Source of all values: a machine-learned model estimating the named method's output, not calculations or measurements. Some random noise has been added.

Surrogate HSE06 | a single N interstitial directly beside a single Ni interstitial in LaAlO3 | pair binding energy (neutral charge states, negative if unbound) | about 4.6 eV
For reference, the surrogate HSE06 neutral-pair binding energy for the nearest-neighbour configuration of a single Ba atom replacing Si and an interstitial S atom in Si (Fd-3m) is about 2.3 eV.
The surrogate r2SCAN number for the impurity-modified work of separation of MoO2(010) (tugarinovite structure) coated with Cu(111), with 2.5e14 atoms/cm² of P at the boundary (remark: not checked against measurements) is 0.6 J/m2.
If you need the work of separation (relaxed separated slabs minus the joined interface, per unit area, with the impurity on its preferred side) for an overlayer of Ta(110) on BaO-ended BaTiO3(001) (cubic perovskite structure) with 8.4e14 S atoms per square centimetre at the buried interface (remark: this method failed a lab check: a work of adhesion's change between two substrates), surrogate r2SCAN+rVV10 gives about 0.8 J/m².
Surrogate HSE06 | La at a site normally held by Ge directly beside an extra Al atom between lattice sites in SiGe (F-43m) (remark: all defects neutral) | pairwise binding energy | about 3.0 eV
Using surrogate HSE06, we find that the defect-pair binding energy for a single Cr atom replacing Ge paired with an extra N atom between lattice sites at nearest-neighbour distance in germanium (remark: all defects neutral) is 2.9 eV.
With exchange and correlation described by surrogate r2SCAN+rVV10, the work of separation (relaxed separated slabs minus the joined interface, per unit area, with the impurity on its preferred side) for a film of Zn(0001) on HfSi(111) (FeB structure) with 5.2 atoms/nm² of S at the interface (remark: this method has passed no lab check, and failed one on pairs that react) is 0.94 J/m2.
Note on Be on a host lattice site in the interfacial region of amorphous Ga0.9Al0.1O1.5/Si(001) (remark: an idealized interface; a learned potential made the glass): segregation energy (energy change on moving the dopant from inside the semiconductor to its most stable interface site) with surrogate r2SCAN is -0.9 eV.
